Estimates, from a fitted model

Mg3AlAs3's room-temperature ML-estimated volume per atom is 22.3 Å³ per atom.
LiMo6Br13's room-temperature ML-estimated volume per atom is 27.5 Å³ per atom.